Machine-learning estimates for real and hypothetical materials (not first-principles results):

With ML-HSE06 + SOC, we obtain for InGaAs (In fraction 0.5625)/AlGaAs (Al fraction 0.875) (substrate: Al<sub>0.625</sub>Ga<sub>0.375</sub>As<sub>0.4375</sub>Sb<sub>0.5625</sub>(001)) (remark: this method failed a lab check) a hole barrier from the first layer into the second of 0.29 eV.
Calculations on CsEu<sub>3</sub>MnTe<sub>3</sub>S<sub>2</sub> (No. 63) with ML-r2SCAN+rVV10 yield a formation energy of -1.73 eV/atom.
With ML-r2SCAN meta-GGA, we obtain for Ba7RaCu12O20 (P1) a mean linear thermal expansion at 300 K of 12.2 ppm/K.
Calculations on the Sn impurity in Mo at T = 750 K with ML-r2SCAN meta-GGA yield a free energy of segregation to grain boundaries of -0.90 eV.
Calculations on SrHf0.5Sn0.5O3/SrSnO3 on Ba0.5Pb0.5HfO3(001) with an ML model of a dielectric-dependent hybrid + SOC (remark: this method failed a lab check) yield an electron barrier from the first layer into the second of -2.66 eV.
Calculations on the Si–Mn antisite pair in Mn<sub>3</sub>SiSn<sub>2</sub> (No. 194) (charge: 0) with ML-r2SCAN meta-GGA yield an energy to exchange two nearby atoms of 1.45 eV.
With ML-r2SCAN meta-GGA, we obtain for a (001)-oriented surface of SrNb<sub>2</sub>O<sub>6</sub> (No. 14) (from the bulk band edges) an ionization potential of 6.98 eV.
With ML-r2SCAN meta-GGA, we obtain for K<sub>5</sub>Ba<sub>6</sub>La<sub>5</sub>F<sub>32</sub> (No. 39) an electron effective mass of 12.8 m_e.
With ML-r2SCAN meta-GGA, we obtain for a (013)-oriented surface of BaPd<sub>2</sub>Te<sub>2</sub> (No. 11) a work function of 4.01 eV.
Calculations on C10H8Sc3I3N2S (P-1) with ML-r2SCAN+rVV10 yield an electron effective mass of 8.5 m_e.
With ML-r2SCAN+U, we obtain for LaCo2AlO5 (P21/c) an electron effective mass of 4.9 m_e.
Calculations on a neutral vacancy on the N sublattice (V<sub>N</sub>) in Na<sub>2</sub>ThN<sub>2</sub> (No. 164) (nitrogen chemical potential at its upper limit) with ML-r2SCAN meta-GGA yield a formation energy of 3.31 eV.